# Estimates from a network trained on simulations for possibly hypothetical materials

orthorhombic Cs₂ZnF₄ (cesium zinc fluoride) (Pnma), (010) face, from the bulk band edges
functional: ML-r2SCAN+rVV10
IP: 7.4 eV

triclinic BaCrHfO₆ (barium chromium hafnium oxide) (P1̄), (001) face, from the bulk band edges
functional: ML-DFT-HSE06
IP: 6.6 eV